# ML estimates for possibly hypothetical materials

Crystal  Space group  System  Functional  Remark  Result
Ti3Fe4Si  Im-3m  (310) surface  ML-r²SCAN  -  surface energy per unit area 3.18 J m⁻²
NbPt on amorphous ZrO2 with 4.5 O/nm² between them  -  -  ML-r²SCAN  a learned potential made the glass; this method failed a lab check  effective gate work function φm,eff 4.28 eV
titanium diantimonide–gallium nitride (000-1) interface  -  -  ML-r²SCAN  -  interfacial energy σ 0.71 J m⁻²
As4Mg4Sn  Pnma  (100) surface  ML-r2SCAN+rVV10  -  E_vac − E_VBM 4.51 eV
hafnium(0001)/monoclinic tungsten trioxide-type tungsten trioxide (−101)  -  -  ML-r2SCAN+rVV10 with HSE06 band edges  -  n-type barrier height -0.06 eV
C16H16S2  P2_1/c  (110) surface  ML-r2SCAN+rVV10  -  E_vac − E_VBM 4.97 eV
ruthenium(0001)/SrCuAs(11-20) contact  -  -  ML-r2SCAN+rVV10 with HSE06 band edges  this method failed a lab check  n-type barrier height 0.33 eV
AgIr2Mn2RhSi2  P-4m2  -  ML-r²SCAN  -  bulk elastic modulus 204 GPa
IrLi2Si3  P6_3/mmc  -  ML-r²SCAN  -  E_form -0.51 eV atom⁻¹
S5Sc2Ta  P-3  -  ML-HSE06  -  predicted VBM–CBM gap 0.14 eV
GaSc3Te6  Cmc2_1  Zn-for-Sc substitution  ML-r2SCAN+rVV10 with HSE06 band edges  further charges may be stable  donor level (+1/0) above Ev 0.04 eV
amorphous SiO2–HfO2 dielectric stack incorporating a layer of Ca–Pb–O with cation fractions of 50% Ca and 50% Pb  -  -  ML-r²SCAN  a learned potential made the glass; this method failed a lab check; the HfO2 is largely crystalline  threshold-voltage change (ΔVTH) -0.888 V
glassy Al0.35W0.33Ta0.32O2.31  -  -  ML-r2SCAN with HSE06's shift  a learned potential made the glass; this method failed a lab check  predicted Eg (Tauc) 4.31 eV
GaAs0.8125P0.1875/ZnS0.4375Te0.5625 heterostructure, pseudomorphic on GaAs(001)  -  -  ML-HSE06 + spin-orbit coupling  this method failed a lab check  valence band lineup (GaAs0.8125P0.1875 measured from ZnS0.4375Te0.5625) 0.19 eV
palladium(111)/Sr-terminated cubic perovskite-type SrVO3(001)  -  -  ML-r2SCAN+rVV10  this method failed a lab check  work of separation (WoS) 1.39 J m⁻²
Zr2LiGa2  P4/mbm  -  ML-r²SCAN  -  E_form -0.53 eV atom⁻¹